Estimates from a network trained on simulations for materials that may not exist:

ML-r2SCAN run on Pd3HfTe4(100) [P-43m] finished: r2SCAN Ead(CO) = -0.98 eV
ML-r2SCAN run on paraelectric CsH2PO4 finished: effective mass of electrons = 0.47 m₀
ML-r2SCAN with HSE06 band edges run on SrY2S4 [Pnma], fluorine replacing sulfur (F_S) (remark: further charges may be stable) finished: (0/+1) CTL above the VBM = 2.69 eV
ML-r2SCAN run on Rb2SrTa2O7 [I4/mmm] finished: bulk elastic modulus = 93 GPa
ML-r2SCAN run on FeSb(211) [Pm-3m] finished: vacuum work function = 4.49 eV
ML-r2SCAN run on ZnBeTe2 [Pmc21] finished: modulus of rigidity = 31.4 GPa
ML-r2SCAN+rVV10 run on NaCl-type LuN(100)/hexagonal BeO(11-20) stack (remark: this method failed a lab check) finished: work of separation = 0.92 J m-2
ML-r2SCAN+rVV10 run on Li2GeSe3 [C2/m], (111) surface finished: surface formation energy = 0.39 J m-2